Crystal	Space group	Method	Remark	Result
Pb₂HfCrO₆	P2₁/c, monoclinic	ML-r²SCAN+U	-	predicted band gap 0.50 eV
amorphous In61Sn39 oxide	-	ML-r²SCAN+rVV10	a learned potential made the glass	density 6.77 g/cm³